formula  functional  remark  result
amorphous gallium-silicon-arsenic-tellurium-selenium (9 at.% Ga, 17 at.% Si, 16 at.% As, 46 at.% Te and 12 at.% Se)  ML-HSE06  a learned potential made the glass  estimated gap without tail states 1.68 eV
a-Si-Mg-Sc-O (cation ratio Si:Mg:Sc = 44:35:21)  ML-HSE06  a learned potential made the glass  estimated bandgap with tail states 5.53 eV
a-Si17.3Sr16La10O38.5N18.1  ML-r2SCAN  a learned potential made the glass  estimated bandgap with tail states 2.71 eV
amorphous Se31Sb15Si15S39  ML-r2SCAN+D3  a learned potential made the glass  estimated gap without tail states 2.06 eV